Machine-learning estimates, not calculations

At the ML-predicted HSE06 level, Sb on Ge's site next to interstitial Cr in germanium (remark: shallow levels aren't counted) shows a (+2/+1) level measured from the valence band maximum of 0.38 eV.

According to ML-predicted HSE06, Li on Al's site next to S on O's site in alpha-Al2O3 in R-3c (remark: shallow levels aren't counted) has a transition level above valence band (+5/+4) of 0.18 eV.

At the estimated HSE06 level, Al on Zn's site next to Zr on Zn's site in zinc-blende ZnS (remark: shallow levels aren't counted) shows a +3/+1 level, VBM-referenced of 1.86 eV.

According to ML-HSE06, a sodium atom at an interstitial site beside aluminum on the hafnium site in Hf0.5Zr0.5O2 in hafnia's polar orthorhombic form, with Hf and Zr in alternate (001) planes (remark: shallow levels aren't counted) has a (+1/0) level measured from the valence band maximum of 0.75 eV.

At the surrogate HSE06 level, K on In's site next to Zr on In's site in InGaZnO4 in P2/m (an ordered alloy) (remark: shallow levels aren't counted) shows a transition level above valence band (+1/0) of 0.56 eV.

According to ML-HSE06, a nearest-neighbor pair of a beryllium atom at an interstitial site and a Mg_Si substitution in α-quartz SiO2 (remark: shallow levels aren't counted) has a thermodynamic -1/-2 level above the valence band of 6.65 eV.

According to surrogate HSE06, the first-neighbour pair formed by substitutional Y on the Ge site and Ga on the Ge sublattice in rutile GeO2 (remark: shallow levels aren't counted) has a ε(0/-1) referenced to the valence band edge of 0.77 eV.

At the surrogate HSE06 level, the C_Ga substitutional defect in the first coordination shell of one Mn atom in an interstitial position in α-GaN (remark: shallow levels aren't counted) shows a transition level above valence band (+3/+2) of 0.85 eV.